# ML estimates (not simulated directly)

With ML-r2SCAN+rVV10, we obtain for I4/mcm Ta2B(211)/Fm-3m Ar(110) (remark: this method failed a lab check) an interfacial work of separation of 0.16 J/m^2.